Surrogate-model predictions for materials that may not exist.

[ML-r2SCAN+rVV10] bilayer Ti2TlSe3 (remark: this method failed a lab check): work of adhesion (Wad) = 0.383 J m⁻²